These calculated values have been blurred a little, so none is exact.

Going by approximate r2SCAN+rVV10, the unrelaxed work of separation for monolayer WSSe (Se side down) on Sn(101) should be 0.48 J/m².
Approximate HSE06 puts the transition level above valence band (0/-2) for Ge at the Zr position (GeZr) in m-zirconium dioxide at 3.8 eV.
In approximate r2SCAN, the lowest energy found relative to the nearest pair (charge +4, 4.13 Å apart) associated with a vacancy of O next to a vacancy of O in rutile SnO2 (P42/mnm) (remark: v_O–v_O(+4) may not be converged) is 1.09 eV.
[approximate PBE0] The binding energy (positive if they attract) (v_Hf(0) + H_i(+1) → v_Hf–H_i(+1)) for a vacancy of Hf next to interstitial H in monoclinic HfO2 (P21/c) (remark: the host may rearrange around v_Hf–H_i(+1); the host may rearrange around v_Hf(0)) is 0.89 eV.
For a system consisting of the interface of Hg0.0625Zn0.0625Mg0.875S with Zn0.9375Cd0.0625S0.6875Te0.3125, pseudomorphic on GaAs(001), the approximate HSE06 + spin-orbit coupling hole barrier from the first layer into the second is -1.4 eV.
For the metastable transition level below conduction band (+2/+1) for N on O's site in hexagonal La2O3 (P-3m1) (remark: the host may rearrange around N_O(+2)), the approximate HSE06 value is about 3.06 eV.
Note on C_Ge in the amorphous layer of the a-Ti0.50(Si,Ge)0.50/Si0.5Ge0.5 contact (sample 2, site 1, neighbors: 3 Ti + 3 Ge): shift of the electron barrier with approximate HSE06 + spin-orbit coupling is about -0.09 eV.
With the approximate r2SCAN (VASP, on a learned potential's structure, grain ang: 15, mesh ang: 32, relaxed ang: 10) functional, the segregation energy per defect for a Σ11(113) grain boundary in molybdenum with carbon occupying interstitial position 2 works out to -1.8 eV.
For Mg on B's site next to O on N's site in h-BN (P63/mmc), approximate PBE0 gives the binding energy (positive if they attract) (Mg_B(-1) + O_N(+1) → Mg_B–O_N(0)) as about 3.5 eV.
What does approximate r2SCAN give for the free energy of segregation to grain boundaries of tantalum containing dissolved osmium at 700 kelvin? about -0.25 eV.
For the transition level above valence band (+1/0) of N on O's site next to a vacancy of Y in cubic Y2O3 (Ia-3), approximate HSE06 yields about 2.47 eV.
Based on approximate HSE06, the transition level above valence band (0/-2) for Ga on Si's site next to P on Si's site in α-quartz SiO2 (P3221) (remark: the host may rearrange around Ga_Si–P_Si(-2)) is estimated at about 6.8 eV.
The approximate r2SCAN+rVV10 with HSE06 band edges number for the electron barrier from the lower sheet into the upper of a WSeS/MoTeS heterobilayer is about 0.65 eV.
With the approximate r2SCAN functional, the segregation energy (from the interior of Si) for substitutional C on Ge or Si sites at the Si0.75Ge0.25/Si(001) interface (0.42×10¹⁴ per cm²) (remark: the alloy is an ordered stand-in) works out to 0.06 eV.
